Machine-learning estimates, not calculations

Within ML-HSE06, F on O's site next to interstitial N in HfO2 in Pca21 is found to have an E<sub>bind</sub> (positive if bound) for F<sub>O</sub><sup>-1</sup> + N<sub>i</sub><sup>-1</sup> ⇌ (F<sub>O</sub>-N<sub>i</sub>)<sup>-2</sup> of 0.93 eV.

Ag on C's site next to Be on Si's site in 4H-SiC in P63mc was studied in ML-HSE06, where its E<sub>bind</sub> (positive if bound) for Ag<sub>C</sub><sup>+2</sup> + Be<sub>Si</sub><sup>0</sup> ⇌ (Ag<sub>C</sub>-Be<sub>Si</sub>)<sup>+2</sup> equals 3.39 eV.